The numbers that follow are not calculations or measurements: all are machine-learned estimates of what the specified method would give. Some random noise has been added.

For the trapping energy (energy released when the neutral cluster binds one more neutral interstitial) of Li at an interstitial site added to the vacancy-dopant cluster Ge4V in Si, estimated HSE06 yields 1.8 eV.
For a system consisting of Si containing interstitial Nb attached to the vacancy-dopant cluster Ga4V (remark: all defects neutral), the estimated HSE06 interstitial trapping energy is about 1.6 eV.
System: interstitial O trapped at a vacant Ge site in SiGe, ordered as zinc blende (the real alloy is random) (remark: all defects neutral); functional: estimated HSE06; binding energy: 2.2 eV.
If estimated HSE06 is used for a defect pair in Ge (Fd-3m) with vanadium occupying one Ge site next to substitutional Ta on the Ge site (remark: all defects neutral), the resulting pair binding energy is 1.5 eV.
For an extra Pt atom between lattice sites trapped by the MgV cluster in Ge, the trap binding energy (last interstitial only, all species neutral, positive if trapped) expected from estimated HSE06 is 2.9 eV.
Our estimated HSE06 estimate of the defect-pair binding energy (all species neutral, positive for attraction) for Pd at an interstitial site directly beside one Al atom in place of a host Ge atom in SiGe, ordered as zinc blende (the real alloy is random) is 1.1 eV.
System: the nearest-neighbour pair of an extra Au atom between lattice sites and La on a host lattice site in Ge (Fd-3m); functional: estimated HSE06; pair binding energy (energy of the isolated neutral defects minus that of the neutral pair): 2.0 eV.
The estimated HSE06 functional places the incremental interstitial binding energy for the vanadium interstitial added to a vacancy whose nearest neighbours include three Sn in Si (Fd-3m) (remark: all defects neutral) at 1.7 eV.
Checked the estimated HSE06 cumulative binding energy for a dopant-vacancy complex of composition C3BiV in germanium (remark: all defects neutral) and got 2.6 eV.
Going by estimated HSE06, the incremental interstitial binding energy for the defect in Ge (Fd-3m) made by adding a single Na interstitial to a vacancy decorated with two As on adjacent substitutional sites (remark: all defects neutral) should be 1.8 eV.
According to estimated HSE06, the pair stabilization energy (energy saved by combining two neutral defects into a neutral complex) for the first-neighbour pair formed by S at an interstitial site and Pd occupying one Ge site in SiGe equals 1.05 eV.
This section concerns a dopant-vacancy complex of composition BBi3V in silicon, whose total binding energy (neutral cluster relative to all its separate neutral parts, positive if bound) in estimated HSE06 is 6.3 eV.
For interstitial vanadium as a nearest neighbour of one B atom in an interstitial position in Ge, the estimated HSE06 pair binding energy (neutral charge states, negative if unbound) is 1.8 eV.
Density functional theory with estimated HSE06 puts the defect-defect binding energy for the 1NN complex of an interstitial Ta atom with Ga occupying one Si site in SiGe, ordered as zinc blende (the real alloy is random) (remark: all defects neutral) at about 1.2 eV.
